crystal; space group; method; solar absorptivity of the opaque material [%]
LaZnRhSbP; No. 129; ML-DFT (r2SCAN); 50